# Values estimated by a neural network for real and hypothetical materials (not simulated directly)

With ML-HSE06+SOC, we obtain for a Si₀.₃₄₃₇₅Ge₀.₆₅₆₂₅/Si heterostructure, strained to GaAs (001) (remark: this method failed a lab check) a VBO (first layer relative to the second layer) of 0.4 eV.
Calculations on a dilute S impurity in titanium (space group P6₃/mmc) with ML-r2SCAN yield a solution energy referenced to the solute's elemental chemical potential of -1.3 eV.
Calculations on the (310) face of C₄Nb₃Ti₂ (space group C2/m) with ML-r2SCAN yield a work function φ of 3.8 eV.
With ML-r2SCAN, we obtain for PdZr on amorphous HfSiO4 (remark: a learned potential made the glass) an unrelaxed work of adhesion of 2.1 J m-2.
Calculations on NiAl(110) [Pm-3m] on a Tb₂O₂Te(103) [I4/mmm] substrate with ML-r²SCAN+rVV10 with HSE06 band edges (remark: this method failed a lab check; 4f levels left out) yield a Schottky barrier height for electrons of 0.7 eV.
With ML-r²SCAN+rVV10, we obtain for C₂H₆RaN₈O₄ (space group C2/c) an effective hole mass of 10 m0.
Calculations on the NbCl₃ homobilayer with ML-r²SCAN+rVV10 (remark: this method failed a lab check) yield a work of adhesion (Wad) of 0.21 J m-2.
Calculations on La4Ga3NiMo3W9 (space group Pmm2) with ML-r²SCAN+rVV10 yield a G-modulus of 60 GPa.
With ML-HSE06, we obtain for Na₂NbO₈TaTl₂ (space group P2₁/c) an estimated Eg of 1.6 eV.
Calculations on Ga2SiS (space group I-42d) with ML-evGW0 yield an estimated Eg of 2.3 eV.
With ML-r2SCAN, we obtain for CaF₈Li₂Pb (space group I-4) a CBM effective mass of 1.2 m0.
With ML-r2SCAN, we obtain for CoCu₂In₆ (space group Immm) an estimated Eg of 0.0 eV.